Machine-learning estimates, not calculations

C2/m Ni3Sn4(100) on Cmcm TiSi2(010) by ML-r²SCAN+rVV10 => work of separation 3 J/m²
P42/mnm TaO2(110) on P4/mmm MnIr(112) by ML-r²SCAN+rVV10 => work of separation 2.1 J/m²
Cmcm SrSn(010) on I-43d Y2C3(110) by ML-r²SCAN+rVV10 => work of separation 1.2 J/m²
tetragonal Mo2N(001) grown on cubic Yb(100) by ML-r²SCAN+rVV10 => work of separation 2.1 J/m²
cubic Fe3O4(100) grown on orthorhombic PdSi(101) by ML-r²SCAN+rVV10 => work of separation 1.7 J/m²
Pnma PtSi(011) on Fm-3m Fe3Al(110) by ML-r²SCAN+rVV10 => work of separation 3.1 J/m²
interface between Li(110) and scheelite-structured CaWO4(112) by ML-r²SCAN+rVV10 (remark: this method failed a lab check: a work of adhesion's change between two substrates) => work of separation 1.1 J/m²
Fm-3m Cu(111) on Fm-3m Co(110) by ML-r²SCAN+rVV10 => work of separation 3.3 J/m²
Imm2 Cu2GeTe3(101) on Pm-3m LaPb3(111) by ML-r²SCAN+rVV10 => work of separation 1.2 J/m²
rutile-type IrO2(110) grown on cubic YPd3(100) by ML-r²SCAN+rVV10 => work of separation 3.7 J/m²
P4/mmm TiAlN2(001) [rock salt (100)] on F-43m InP(100) by ML-r²SCAN+rVV10 (remark: this method failed a lab check: work of separation) => work of separation 1.6 J/m²
Cmcm ScGe(010) on P-3m1 Ta2C(10-10) by ML-r²SCAN+rVV10 => work of separation 3.3 J/m²
Pd(111) on TiC(001) (rock salt structure) by ML-r²SCAN+rVV10 (remark: this method has passed no lab check, and failed one on pairs that react) => work of separation 3 J/m²
cubic V3Ge(100) grown on cubic BaS(100) by ML-r²SCAN+rVV10 (remark: this method failed a lab check: work of separation) => work of separation 1.8 J/m²
hexagonal Co(0001) grown on hexagonal Ta4AlC3(0001) by ML-r²SCAN+rVV10 => work of separation 5.1 J/m²
cubic Na2Se(110) grown on orthorhombic CaBr2(110) by ML-r²SCAN+rVV10 => work of separation 0.4 J/m²
Fm-3m Rb2Se(111) on R-3m Ba3As2O8(0001) by ML-r²SCAN+rVV10 => work of separation 0.8 J/m²
I4/mmm Pa(101) on I4/mmm TiGa3(112) by ML-r²SCAN+rVV10 => work of separation 3.1 J/m²
α-Li3N(10-10) grown on orthorhombic YCuS2(101) by ML-r²SCAN+rVV10 => work of separation 1.1 J/m²
cubic HfN(100) grown on α-CaF2(111) by ML-r²SCAN+rVV10 (remark: this method failed a lab check: work of separation) => work of separation 1.1 J/m²
orthorhombic CaSnO3(100) grown on cubic Si(110) by ML-r²SCAN+rVV10 => work of separation 2.8 J/m²
hexagonal K3As(10-11) grown on high-temperature BaSiO3(001) by ML-r²SCAN+rVV10 => work of separation 0.5 J/m²
rhombohedral CaCO3(10-14) grown on orthorhombic LaBO3(100) by ML-r²SCAN+rVV10 => work of separation 1.2 J/m²
I4/mmm Pt2Si(101) on Pnma Nb2C(100) by ML-r²SCAN+rVV10 => work of separation 3.6 J/m²